compound  space group  system  method  remark  result
monoclinic SrAs₂  P2₁/c, #14  O substituting for As, in the growth that favours it most  ML-r2SCAN+rVV10 with HSE06 band edges  further charges may be stable  midgap formation energy 1.88 eV
Al0.8125Ga0.1875As/In0.8125Al0.1875P0.6875Sb0.3125 on InP(110)  -  -  ML-HSE06 + SOC  this method failed a lab check  hole barrier from Al₀.₈₁₂₅Ga₀.₁₈₇₅As into In₀.₈₁₂₅Al₀.₁₈₇₅P₀.₆₈₇₅Sb₀.₃₁₂₅ -0.46 eV
monoclinic silver indium tungsten oxide  P2/c, #13  missing In atom  ML-hybrid DFT (HSE06)  further charges may be stable  transition level ε(+/0) measured from the VBM 0.25 eV
monoclinic Cu₂Ba₂Si₃  C2/m, #12  -  ML-DFT (r2SCAN)  -  ΔH_f -0.32 eV atom⁻¹
MgCd2P2  P3m1  V on Mg's site, in the growth that favours it most  ML-r2SCAN with HSE06 band edges  further charges may be stable  midgap formation energy 0.97 eV
trigonal HfP₂Se₆  P3̄1c, #163  neutral missing P atom, P-rich  ML-r2SCAN+rVV10  -  formation enthalpy 2.46 eV
(130) orthorhombic Cd₂HgRb₂Te₄ surface  Ibam, #72  -  ML-r2SCAN+rVV10  -  ionization potential (IP) 4.66 eV
(100) monoclinic TlHAs₂O₇ surface  P2₁/c, #14  -  ML-r2SCAN+rVV10  -  surface formation energy 0.48 J m⁻²
ZrTe₃/AlN(101̄0) stack  -  -  ML-DFT (r2SCAN)  -  interfacial energy γ 1.85 J m⁻²
ZnIn₂Se₄(100) [I4̄] covered by B₆P(101̄1) [R3̄m]  -  -  ML-r2SCAN+rVV10 with HSE06 band edges  -  hole barrier from B₆P into ZnIn₂Se₄ -0.55 eV
(001) monoclinic Li₂Te₂PC surface  C2/m, #12  -  ML-RPBE  -  oxygen adsorption energy calculated with the RPBE functional 1.20 eV
trigonal hafnium(IV) selenide  P3̄m1, #164  Sm substituting for Hf, in the growth that favours it most  ML-r2SCAN+rVV10 with HSE06 band edges  further charges may be stable  midgap formation energy 0.84 eV
tetragonal AuTiHf₂C  P4/mmm, #123  -  ML-DFT (r2SCAN)  -  estimated band-gap energy 0.00 eV
amorphous Sr84Ag16 oxide  -  -  ML-r2SCAN+rVV10  a learned potential made the glass  elastic modulus (E) 50.8 GPa
PrRhS3  R-3  -  ML-r2SCAN+rVV10  -  average lattice thermal conductivity κ_L at 300 K without isotope scattering (Boltzmann transport equation, r2SCAN) 3.6 W/mK
tetragonal Zn₂Hg₂MgSe₅  I4̄m2, #119  neutral missing Se atom, Se-rich  ML-r2SCAN+rVV10  -  formation enthalpy 1.74 eV
triclinic Ge₅O₉  P1̄, #2  -  ML-DFT (r2SCAN)  -  estimated band-gap energy 2.52 eV
In₀.₆₂₅Ga₀.₃₇₅As₀.₈₇₅Sb₀.₁₂₅/In₀.₆₂₅Al₀.₃₇₅As₀.₈₁₂₅P₀.₁₈₇₅ on GaAs₀.₃₇₅Sb₀.₆₂₅(001)  -  -  ML-HSE06 + SOC  this method failed a lab check  hole barrier from In₀.₆₂₅Ga₀.₃₇₅As₀.₈₇₅Sb₀.₁₂₅ into In₀.₆₂₅Al₀.₃₇₅As₀.₈₁₂₅P₀.₁₈₇₅ 0.40 eV
amorphous Mg36B35Si29 oxide  -  -  ML-r2SCAN+rVV10  a learned potential made the glass  elastic modulus (E) 73 GPa
tetragonal CdMg₂Sb₂  P4₂/nmc, #137  missing Sb atom  ML-DD-RSH-CAM  further charges may be stable  transition level ε(+/0) measured from the VBM 0.76 eV
non-crystalline Hf-Al-O-N (cation ratio Hf:Al = 78:22, N/(N+O) = 0.41)  -  -  ML-r2SCAN+rVV10  a learned potential made the glass  gravimetric density 8.88 g/cm3
RhSn/AlGaN₂(0001) stack  -  -  ML-r2SCAN with HSE06 band edges  this method failed a lab check  n-type Schottky barrier 1.57 eV
YTeS  Cmcm  -  ML-r2SCAN+rVV10  -  estimated band-gap energy 0.00 eV
Nb2IrAl2  C2/m  -  ML-DFT (r2SCAN)  -  ΔH_f -0.60 eV atom⁻¹